Properties predicted by machine learning for real and hypothetical materials (not calculations):

When In3Ga2GeIr3Ru3 (R32) is calculated with ML-r2SCAN, the electronic density of states at the Fermi level N(E_F) is 0.455 per eV per atom.
We ran ML-r2SCAN+rVV10 on the ScNiSb(110) [F-43m]/La2TiO5(001) [Pnma] interface and found that its interface dipole potential step ΔV is 1.78 eV.